Surrogate-model predictions for real and hypothetical materials (not calculations).

Calculations on SrPt2ZnIn in I-4m2 with ML-DFT-r2SCAN yield a plasma frequency of 5.49 eV.
With ML-r²SCAN with HSE06 band edges, we obtain for β-Ga2O3(-201) covered by YGe (remark: this method failed a lab check) an electron barrier of -0.22 eV.
With ML-DFT-r2SCAN, we obtain for Cu2HgSiS4(100) surface in P21/c a surface energy of 0.24 J/m².
Calculations on Na2ZnGeS4 in Pc with ML-DFT-r2SCAN yield a shear modulus of 13.1 GPa.
Calculations on the interface of NaSbSe3 with PbZr0.75Sn0.25O3 (substrate: YLuO3(001)) with an ML model of a dielectric-dependent hybrid + spin-orbit coupling (remark: this method failed a lab check) yield a hole barrier from the first layer into the second of -0.51 eV.
Calculations on Rh4PtCu5 in P4/mmm with ML-DFT-r2SCAN yield a plasma frequency of 5.62 eV.
With ML-DFT-r2SCAN, we obtain for Th3GeO2(AsO4)4 in C2/m a formation energy of -2.41 eV per atom.
Calculations on AuInSe2 in P21/m with ML-r²SCAN and r²SCAN+rVV10 yield a static dielectric constant of 12.0.
Calculations on Ag2MgSnTe4 in I-4 with ML-HSE06+D3 yield an estimated band gap of 1.15 eV.
Calculations on PdCu on diamond(001) with ML-r²SCAN with HSE06 band edges (remark: this method failed a lab check) yield an electron barrier of 4.31 eV.
Calculations on Ba3CeRuO6 in R-3c with ML-DFT-r2SCAN yield an estimated band gap of 0.46 eV.
With an ML model of the study of a defect (r²SCAN, against HSE06's band edges), we obtain for Al on Pb's site in Pb2ZrTiO6 in I4mm (remark: further charges may be stable) a defect's formation energy in mid-gap, under the growth that favours it of 1.21 eV.
With ML-DFT-r2SCAN, we obtain for Na2SbBS4 in Pmn21 an electron effective mass of 0.63 electron masses.
Calculations on a neutral sulfur vacancy in Au2ZnGeS4 in Pmn21 (S-rich conditions) with ML-DFT-r2SCAN yield a formation energy of 1.50 eV.
With ML-GW (G₀W₀@r²SCAN), we obtain for strontium cyanate in R-3c an estimated band gap of 7.19 eV.
With ML-r²SCAN+rVV10, we obtain for SrSb2F12 in Imma an electron effective mass of 0.85 electron masses.
With ML-DFT-HSE06, we obtain for rubidium cadmium tribromide(10-10) surface in P63/mmc (from the bulk band edges) an ionization energy of 6.56 eV.
With ML-r²SCAN with HSE06's shift, we obtain for amorphous Ge25Sb19As42Al14 (remark: a learned potential made the glass; this method failed a lab check) an estimated Tauc gap of 0.73 eV.
Calculations on Pt3Ge in Fm-3m with ML-DFT-r2SCAN yield a shear modulus of 30.8 GPa.
With ML-r²SCAN+rVV10, we obtain for lithium metavanadate(110) surface in Pbca an ionization energy of 8.24 eV.
With ML-DFT-r2SCAN, we obtain for RaAgB9O15 in P63cm (at 300 K) an isotopically pure lattice thermal conductivity of 1.62 W/(m K).
With ML-DFT-r2SCAN, we obtain for Sn2Sb7Te7Rh2(21-1) surface in C2 a work function of 4.61 eV.
With ML-r²SCAN+rVV10 with HSE06 band edges, we obtain for α-In2Se3 monolayer (tetrahedral In down)/TaN(110) (remark: this method failed a lab check) an electron barrier of 0.47 eV.
Calculations on glassy Ga0.76Sn0.12In0.09Zn0.03Ox with ML-r²SCAN+rVV10 (remark: a learned potential made the glass) yield a density of 5.66 g/cm³.